Surrogate-model predictions for materials that may not exist:

With ML-DFT-HSE06, we obtain for NaCeP4O12(20-1) (space group #15) (from the bulk band edges) an ionisation energy of 7.7 eV. Calculations on the (211) surface of Te2Se2O3 (space group P212121) (from the bulk band edges) with ML-r2SCAN+rVV10 yield an ionisation energy of 5.9 eV. With ML-r2SCAN+rVV10, we obtain for Ba5SiO4F6(02-3) (space group #2) (from the bulk band edges) an ionisation energy of 4.4 eV. Calculations on the (110) surface of Gd3FeO6 (space group Cmc21) (from the bulk band edges) with ML-DFT-r2SCAN yield an ionisation energy of 5.0 eV. Calculations on LiInAs2O7(11-20) (space group #160) (from the bulk band edges) with ML-DFT-r2SCAN yield an ionisation energy of 8.8 eV. With ML-DFT-HSE06, we obtain for BeGeF6(10-10) (space group #166) (from the bulk band edges) an ionisation energy of 12.1 eV. Calculations on the (001) surface of Bi2ZrO5 (space group P42/n) (from the bulk band edges) with ML-r2SCAN+U yield an ionisation energy of 5.7 eV. With ML-DFT-HSE06, we obtain for CuMg2O3(111) (space group #129) (from the bulk band edges) an ionisation energy of 5.5 eV. Calculations on RbPu(SO4)2(10-1) (space group #13) (from the bulk band edges) with ML-r2SCAN+U yield an ionisation energy of 5.5 eV. Calculations on Ca2CS4(121) (space group #62) (from the bulk band edges) with ML-DFT-HSE06 yield an ionisation energy of 6.5 eV. With ML-r2SCAN+U, we obtain for the (011) surface plane of AgMnPO4 (silver manganese phosphate) (space group #2) (from the bulk band edges) an ionisation energy of 6.0 eV. Calculations on RaAu2SiS4(011) (space group #23) (from the bulk band edges) with ML-DFT-HSE06 yield an ionisation energy of 4.8 eV. Calculations on the (001) surface plane of Ac2O3 (actinium sesquioxide) (space group #12) (from the bulk band edges) with ML-DFT-HSE06 yield an ionisation energy of 5.8 eV. Calculations on NaVF6(111) (space group #2) (from the bulk band edges) with ML-DFT-HSE06 yield an ionisation energy of 11.4 eV. Calculations on the (100) surface of GaAlO3 (space group Pnma) (from the bulk band edges) with ML-DFT-r2SCAN yield an ionisation energy of 7.9 eV. Calculations on Y2Hf3ZnPbO12(111) (space group #14) (from the bulk band edges) with ML-DFT-HSE06 yield an ionisation energy of 7.5 eV. Calculations on Ni2Nb2O7(10-1) (space group #12) (from the bulk band edges) with ML-DFT-HSE06 yield an ionisation energy of 8.4 eV. With ML-DFT-HSE06, we obtain for the (100) surface of SrTiO3 (space group P4mm) (from the bulk band edges) an ionisation energy of 6.4 eV. Calculations on Ba3BiAs(151) (space group #63) (from the bulk band edges) with ML-DFT-r2SCAN yield an ionisation energy of 2.8 eV. With ML-r2SCAN+rVV10, we obtain for Cs2CuSc(SH)S3(001) (space group #2) (from the bulk band edges) an ionisation energy of 3.4 eV. Calculations on the (100) surface of Li4Cd2Sn2Te2S13 (space group P21) (from the bulk band edges) with ML-DFT-HSE06 yield an ionisation energy of 6.3 eV. With ML-DFT-r2SCAN, we obtain for Li3RhH6(100) (space group #62) (from the bulk band edges) an ionisation energy of 5.7 eV. Calculations on the (110) surface plane of Cs2TiF6 (cesium hexafluorotitanate(IV)) (space group #225) (from the bulk band edges) with ML-DFT-r2SCAN yield an ionisation energy of 9.0 eV. With ML-DFT-HSE06, we obtain for Ag3VF6(10-1) (space group #14) (from the bulk band edges) an ionisation energy of 6.9 eV.